Surrogate-model predictions

β-Si3N4, Cd_Si-Sn_Si pair / ML-predicted HSE06 (remark: shallow levels aren't counted) / distance of the 0/-1 level below the conduction band: 4.89 eV
BN (space group F-43m), La_B substitutional defect next to C at an interstitial site / ML-predicted HSE06 (remark: shallow levels aren't counted) / energy of the +1/0 transition below the conduction band bottom: 3.37 eV
monoclinic HfO2, Lu_Hf substitutional defect immediately neighbouring the N interstitial / ML-HSE06 (remark: shallow levels aren't counted) / energy of the 0/-1 transition below the conduction band bottom: 2.86 eV
baddeleyite (ZrO2), substitutional N on the O site in the first coordination shell of a single Co interstitial / ML-predicted HSE06 (remark: shallow levels aren't counted) / +6/+4 transition level relative to the CBM (downward): 4.14 eV
zinc-blende InP, Cl_P-Mn_i pair / ML-estimated HSE06 (remark: shallow levels aren't counted) / transition level below conduction band (+2/+1): 0.63 eV
bixbyite In2O3, Fe interstitial and the N_O substitutional defect on neighbouring sites / ML-HSE06 (remark: shallow levels aren't counted) / depth of the +5/+4 level below the CBM: 2.08 eV
2H-WSe2 (space group P63/mmc), single Ti atom replacing W as a nearest neighbour of O occupying one Se site / ML-HSE06 (remark: shallow levels aren't counted) / CBM-referenced depth of ε(-1/-2): 0.72 eV
β-Ga2O3 (space group C2/m), Ba on Ga's site next to interstitial vanadium (V, which isn't a vacancy) / ML-estimated HSE06 (remark: shallow levels aren't counted) / trap depth E$_{c}$ − E$_{t}$ (+2/+1): 1.76 eV
wurtzite AlN, complex of Y in place of one Al atom and a Fe interstitial / ML-HSE06 (remark: shallow levels aren't counted) / distance of the +3/+2 level below the conduction band: 5.31 eV
zinc-blende GaP, F_P-N_P pair / ML-HSE06 (remark: shallow levels aren't counted) / E_C − ε(+1/0): 1.18 eV
ZB GaAs, Zn_Ga substitutional defect directly beside Cl at a site normally held by As / ML-estimated HSE06 (remark: shallow levels aren't counted) / ε(+1/-1) measured down from the conduction band edge: 0.07 eV
C (space group Fd-3m), Ag in place of one C atom paired with substitutional O on the C sublattice / ML-HSE06 (remark: shallow levels aren't counted) / +1/0 thermodynamic level below the CBM: 3.97 eV
orthorhombic Si2N2O, V_O defect and Ag substituting for Si on neighbouring sites / ML-predicted HSE06 (remark: shallow levels aren't counted) / transition level below conduction band (0/-1): 4.83 eV
4H-SiC, magnesium in place of one silicon atom next to substitutional tellurium on the carbon sublattice / ML-estimated HSE06 (remark: shallow levels aren't counted) / +2/+1 level below the conduction band minimum: 2.82 eV
bixbyite Sc2O3, complex of Be replacing a Sc atom and Nb on the Sc site / estimated HSE06 (remark: shallow levels aren't counted) / transition level below conduction band (+2/+1): 5.12 eV
hafnon (HfSiO4), Sc_Si substitutional defect as a nearest neighbour of Na at a site normally held by Hf / estimated HSE06 (remark: shallow levels aren't counted) / charge transition level (+2/+1) below the conduction band minimum: 7.09 eV